{"formula": "In0.1875Al0.0625Ga0.75Sb/In0.0625Ga0.9375As0.3125Sb0.6875 on GaSb(001)", "xc": "ML-HSE06 with spin–orbit coupling", "remark": "this method failed a lab check", "valence band lineup (In₀.₁₈₇₅Al₀.₀₆₂₅Ga₀.₇₅Sb measured from In₀.₀₆₂₅Ga₀.₉₃₇₅As₀.₃₁₂₅Sb₀.₆₈₇₅) [eV]": 0.09}
{"formula": "Ni2Fe3Sb(AsO4)6", "sg": "R3", "xc": "ML-HSE06 hybrid DFT", "estimated energy gap [eV]": 3.79}
{"formula": "HfZr₅N₆ (10-10) surface", "sg": "P6₃/mcm", "xc": "ML-r2SCAN meta-GGA", "electron work function [eV]": 3.07}
{"formula": "CaIn2Ga4", "sg": "C2/c", "xc": "ML-r2SCAN meta-GGA", "bulk modulus K [GPa]": 50.9}
{"formula": "C₂₀H₄₀Se₄Ta₂", "sg": "Pnnm", "xc": "ML-r2SCAN+rVV10", "hole mass [m₀]": 9.1}
{"formula": "Rb₂WBr₆", "sg": "C2/m", "xc": "ML-r2SCAN+U", "estimated energy gap [eV]": 1.41}
{"formula": "tetragonal tungsten bronze K₃W₅O₁₅ (110) surface", "xc": "ML-r2SCAN meta-GGA", "electron work function [eV]": 3.23}
{"formula": "CsLiBrCl", "sg": "Cmcm", "xc": "ML-r2SCAN+rVV10", "hole mass [m₀]": 2.32}